Machine-learned estimates follow: all values approximate what the named method would give, and none is a calculation or measurement. Some random noise has been added.

In the surrogate HSE06 description of a complex of the Ru interstitial and Mn at a site normally held by Ca at nearest-neighbour separation in fluorite CaF2, the binding energy (neutral pair relative to its separate neutral parts, positive if bound) is about 3.57 eV.
In surrogate HSE06, the pair binding strength (energy by which the neutral pair lies below its separate neutral constituents) associated with the nearest-neighbour pair of an extra Cr atom between lattice sites and Mn occupying one Ga site in GaSb (F-43m) is 2.1 eV.
For the binding energy for the nearest-neighbour configuration of Li at a site normally held by In and Ca on the In sublattice in zinc-blende InP (remark: all defects neutral), the surrogate HSE06 value is about 0.23 eV.
Using surrogate HSE06, we find that the neutral-state binding energy for substitutional Sb on the S site directly beside one Pt atom in place of a host Mo atom in MoS2 (P63/mmc) is about 1.21 eV.
With surrogate HSE06, the pair binding strength (energy by which the neutral pair lies below its separate neutral constituents) for B on the Si sublattice in the first coordination shell of one Li atom in place of a host Zr atom in ZrSiO4 is 1.6 eV.
Turning to the nearest-neighbour configuration of Ca on the Mo sublattice and one Ti atom adsorbed on the sheet in monolayer MoSe2, the surrogate HSE06 pairing energy (isolated neutral defects minus neutral pair, positive if bound) amounts to 2.1 eV.
With surrogate HSE06, the pair binding energy (energy of the isolated neutral defects minus that of the neutral pair) for the nearest-neighbour pair of a single S atom replacing O and interstitial Li in BeO (P63mc) is 0.24 eV.
The predicted defect binding energy (pair and separate parts all uncharged, positive means bound) for an interstitial O atom paired with Sb substituting for As at nearest-neighbour distance in AlAs, using surrogate HSE06, is -0.2 eV.
Q: What is the surrogate HSE06 defect-pair binding energy for the Sb_O substitutional defect next to one N atom in place of a host O atom in rutile TiO2 (remark: all defects neutral)? A: about 1.5 eV.
Estimated complex binding energy (sum of the two neutral formation energies minus that of the neutral pair) for the first-neighbour pair formed by Sb substituting for O and a single Na atom replacing Al in Al2O3 (C2/m) (surrogate HSE06): about 4.17 eV.
For the pair binding energy (neutral charge states, negative if unbound) for F at a site normally held by As immediately neighbouring a single F interstitial in zinc-blende AlAs, the surrogate HSE06 value is 4.0 eV.
[surrogate HSE06] The pair dissociation energy (energy needed to split the neutral pair into isolated neutral defects) for the nearest-neighbour pair of Sc on the B sublattice and a single Li interstitial in zinc-blende BAs is 1.36 eV.
This section concerns the Na_Zr substitutional defect paired with the C_i defect at nearest-neighbour distance in Hf0.5Zr0.5O2 in hafnia's polar orthorhombic form, with Hf and Zr in alternate (001) planes (remark: all defects neutral), whose defect-defect binding energy in surrogate HSE06 is 4.98 eV.
For the nearest-neighbour pair of the Pd_Al substitutional defect and the Cl_N substitutional defect in wurtzite AlN, surrogate HSE06 gives the neutral complex binding energy as 2.83 eV.
The predicted binding energy for substitutional Zn on the Sn site adjacent to a single F interstitial in SnO2 (remark: all defects neutral), using surrogate HSE06, is 1.3 eV.
